orthorhombic MnBaOSe (Amm2, no. 38)
functional: ML-DFT-HSE06
estimated band gap: 2.95 eV

monoclinic ZnB2SbTe4S (C2, no. 5)
functional: ML-G0W0 with spin-orbit coupling
estimated band gap: 1.31 eV

rhombohedral Bi2Sn3P6 (R3m, no. 160)
functional: ML-DFT-HSE06
estimated band gap: 0.00 eV

hexagonal Sn2Sc (P6_222, no. 180)
functional: ML-DFT-HSE06
estimated band gap: 0.00 eV

triclinic Th4TiGe4MoN14 (P1, no. 1)
functional: ML-DFT-HSE06
estimated band gap: 3.25 eV

triclinic SrHf4Nb7O32 (P1, no. 1)
functional: ML-DFT-HSE06
estimated band gap: 1.92 eV

tetragonal InScAg2Te4 (I-4, no. 82)
functional: ML-DFT-HSE06
estimated band gap: 1.91 eV

rhombohedral Ce3Ra2BaBr6F12 (R3m, no. 160)
functional: ML-DFT-HSE06
estimated band gap: 1.87 eV

tetragonal ZnCuRh2Sr (I4mm, no. 107)
functional: ML-DFT-HSE06
estimated band gap: 0.00 eV

monoclinic Cd2AlGeB15S20 (Cm, no. 8)
functional: ML-DD-RSH-CAM with spin-orbit coupling
estimated band gap: 2.90 eV

monoclinic Au7Rh2Pd2Zr (Cm, no. 8)
functional: ML-DFT-HSE06
estimated band gap: 0.00 eV

monoclinic Ga7GeAs3S4 (Pm, no. 6)
functional: ML-DFT-HSE06
estimated band gap: 1.67 eV

trigonal Hf2CaF11 (P3m1, no. 156)
functional: ML-DFT-HSE06
estimated band gap: 0.49 eV

orthorhombic BeGe2O5 (Pnnm, no. 58)
functional: ML-DD-RSH-CAM with spin-orbit coupling
estimated band gap: 6.91 eV

cubic Cd2Mg3Tm2Se8 (Fd-3m, no. 227)
functional: ML-GW (G0W0@r²SCAN)
remark: 4f levels left out
estimated band gap: 2.76 eV

monoclinic MnRu25O13 (C2/m, no. 12)
functional: ML-DFT-HSE06
estimated band gap: 0.00 eV

rhombohedral CaGe2C2 (R-3m, no. 166)
functional: ML-DFT-HSE06
estimated band gap: 0.28 eV

monoclinic CaB2Se2O2 (C2/m, no. 12)
functional: ML-DFT-HSE06
estimated band gap: 3.49 eV

tetragonal Mo2AgYO8 (P-4m2, no. 115)
functional: ML-DFT-HSE06
estimated band gap: 3.56 eV

hexagonal RbHgO (P6_3mc, no. 186)
functional: ML-DFT-HSE06
estimated band gap: 2.17 eV

KVOCl4 (C2)
functional: ML-DFT-HSE06
estimated band gap: 2.60 eV

ZnNiAl4O8 (R3m)
functional: ML-DD-RSH-CAM with spin-orbit coupling
estimated band gap: 6.83 eV

monoclinic MoV2Te6 (Cm, no. 8)
functional: ML-DFT-HSE06
estimated band gap: 0.32 eV

RbGdBeF6 (P21/m)
functional: ML-DFT-HSE06
estimated band gap: 9.53 eV